# Approximate values from a learned model for real and hypothetical materials (not simulated directly)

Calculations on AgBeAsO4 in C2/m with ML-r2SCAN shifted to the HSE06 gap yield a zero-frequency electronic refractive index of 1.8.
With ML-r2SCAN+rVV10 shifted to the HSE06 gap, we obtain for CsDy3Se5 in Pnma a zero-frequency electronic refractive index of 2.4.
With ML-r2SCAN+rVV10 shifted to the HSE06 gap, we obtain for B2Sb2Br2O5F8 in R3c a zero-frequency electronic refractive index of 1.59.
With ML-r2SCAN+U+rVV10 shifted to the HSE06 gap, we obtain for SrVCl4 in C2/m a zero-frequency electronic refractive index of 1.7.